compound	symmetry	theory	Young's modulus E [GPa]
Ca2Ge(OH)6	P21	ML-r2SCAN+U	79
orthorhombic GaSiW₂	Pnna	ML-r²SCAN	290
Ca3SiO	Pm-3m	ML-r²SCAN	134
orthorhombic BaO₈TaTi₂	Pmma	ML-r2SCAN+U	141